Surrogate-model predictions

Task: estimate the estimated HSE06 result for the V_Hf-Cu_i pair in monoclinic HfO2.
Answer: neutral complex dissociation energy 6.87 eV